Surrogate-model predictions for materials that may not exist (not calculations).

| Compound | Space group | Theory | ΔH$_f$ [eV atom⁻¹] |
|---|---|---|---|
| orthorhombic Li$_6$Au | #63 | ML-r2SCAN | -0.23 |